Estimated by a model fitted to DFT

Within ML-estimated HSE06, P at a site normally held by La immediately neighbouring P occupying one O site in hexagonal La2O3 (P-3m1) is found to have a neutral binding energy of 2.21 eV.

Within estimated HSE06, a complex of an Ag atom occupying a Ga site and a H interstitial in zinc-blende GaAs is found to have a binding energy with the Fermi level at the conduction band's bottom of 0.37 eV.

Within surrogate HSE06, a missing nitrogen atom paired with a lithium interstitial in h-BN (P63/mmc) is found to have a binding energy (attraction positive) for v_N(-1) + Li_i(-1) → v_N–Li_i(-2) of 2.42 eV.

Within ML-predicted HSE06, the first-neighbour pair formed by C occupying one As site and the Sn-on-Al substitution in zinc-blende AlAs is found to have a binding energy (Fermi level at the conduction band's bottom) of 0.57 eV.

Within estimated HSE06, Mo occupying one Ca site and Re occupying one Ca site on neighbouring sites in fluorite CaF2 (remark: shallow levels aren't counted) is found to have a location of ε(-2/-3) above the valence band edge of 9.12 eV.

Diffusing Ge interstitials in the -2 charge state in Si (Fd-3m) (diamond-cubic) was studied in ML-estimated HSE06, where its energy barrier for diffusion (excluding formation) equals 0.82 eV.

Vacancy-assisted Fe on Ge sites (with V_Ge) in the +2 charge state in Ge (Fd-3m) (diamond-cubic) was studied in surrogate r2SCAN, where its migration enthalpy equals 1.14 eV.

Within ML-r2SCAN, the As interstitial with charge -1 in C (diamond-cubic) is found to have a rate-limiting migration barrier of 4.15 eV.

Within surrogate HSE06, the Sr_Hf-K_i complex in monoclinic HfO2 (P21/c) is found to have a binding energy associated with Sr_Hf(-2) + K_i(+1) → Sr_Hf–K_i(-1) of 0.72 eV.

Within ML-estimated HSE06, Be on Zr's site next to Y on Zr's site in m-ZrO2 is found to have a binding energy (positive if they attract) (between neutral defects) of 1.47 eV.

Within ML-HSE06, one As atom in place of a host Si atom in the first coordination shell of a single Cu interstitial in α-quartz SiO2 is found to have a binding energy associated with As_Si(+1) + Cu_i(+2) → As_Si–Cu_i(+3) of -2.2 eV.

Within ML-estimated HSE06, a complex of Cl on the Sb site and Sr at a Ga site in zinc-blende GaSb (remark: shallow levels aren't counted) is found to have a thermodynamic +1/0 level above the valence band of 0.56 eV.